| Crystal | Functional | Remark | n-type Schottky barrier height [eV] |
|---|---|---|---|
| P4/nmm HfSiS(001) on R-3m Bi2GeTe4(0001) | ML-r2SCAN+rVV10 with HSE06 band edges | this method failed a lab check | -0.14 |